Estimated by a model fitted to DFT

We ran estimated HSE on Si substituting for Al paired with Na substituting for Al in w-AlN and found that its binding energy (positive if they attract) (Na_Al(-2) + Si_Al(+1) → Na_Al–Si_Al(-1)) is 1.24 eV.

We ran ML-predicted HSE on Mo substituting for Hf paired with Fe substituting for Hf in m-HfO2 (remark: shallow levels aren't counted) and found that its transition level below conduction band (+1/0) is 3.03 eV.